Estimated by a model fitted to DFT

ML-r2SCAN gives Re_Ge with a neighbouring V_Ge carrying total charge -1 in Ge (diamond-cubic) a kinetic barrier to long-range diffusion of 1.7 eV.
ML-HSE06 predicts that Br on the O site paired with W in place of one Hf atom in m-HfO2 (remark: shallow levels aren't counted) has a -3/-4 thermodynamic level (from VBM) of 5.61 eV.
ML-predicted HSE06 gives an interstitial H atom in the first coordination shell of the Fe_i defect in θ-Al2O3 (remark: shallow levels aren't counted) a +2/+1 transition level relative to the CBM (downward) of 3.31 eV.
ML-predicted HSE06 predicts that H at an interstitial site immediately neighbouring the Mo_Ga substitutional defect in β-Ga2O3 (remark: shallow levels aren't counted) has a location of ε(+3/+2) above the valence band edge of 1.67 eV.
estimated HSE06 gives the O_i defect and the Cl-on-Si substitution on neighbouring sites in 4H-SiC (remark: shallow levels aren't counted) a ε(+1/0) referenced to the valence band edge of 2.26 eV.
ML-HSE06 predicts that an extra Co atom between lattice sites immediately neighbouring W at a site normally held by Ga in wurtzite GaN [P63mc] (remark: shallow levels aren't counted) has a E(+5/+4) − E_VBM of 0.34 eV.
surrogate HSE06 gives fluorine at an oxygen site next to niobium substituting for germanium in α-quartz GeO2 [P3121] a charge-conserving binding energy for F_O(+1) + Nb_Ge(+1) → F_O–Nb_Ge(+2) of -0.42 eV.
ML-HSE06 gives the Ag_Ga-Si_Ga complex in crystalline InGaZnO4, with Ga and Zn ordered in rows a binding energy associated with Ag_Ga(-2) + Si_Ga(+1) → Ag_Ga–Si_Ga(-1) of 0.99 eV.
ML-estimated HSE06 predicts that Co at an interstitial site in the first coordination shell of one Cl atom in an interstitial position in diamond cubic Si (remark: shallow levels aren't counted) has a +2/+1 level relative to the VBM of 0.57 eV.
ML-HSE06 predicts that substitutional Cd on the Ca site immediately neighbouring substitutional Y on the Ca site in CaF2 [Fm-3m] has a pair binding energy at total charge -1 of 1.27 eV.
ML-HSE06 predicts that a F_N substitution next to a Si_B substitution in hexagonal BN has a binding energy at E_F = the conduction band's bottom of 2.04 eV.
estimated HSE06 predicts that B on Si's site next to interstitial Li in β-Si3N4 has a complex binding energy for total charge -2 of -0.12 eV.
estimated HSE06 hybrid DFT predicts that interstitial vanadium diffusion in tetragonal O2Zr [P42/nmc, tetragonal] (q=+3) has a migration barrier of 2.28 eV.
ML-estimated HSE06 predicts that Mn on interstitial sites with charge +2 in GaSb (zinc-blende) has a migration barrier of 0.61 eV.
ML-HSE06 gives chlorine in place of one oxygen atom next to magnesium in place of one oxygen atom in MgO [Fm-3m] (remark: shallow levels aren't counted) a E_C − ε(+1/0) of 2.17 eV.
surrogate HSE06 gives As on N's site next to Si on Al's site in wurtzite AlN [P63mc] a pair binding energy for a Fermi level at the valence band's top of -1.23 eV.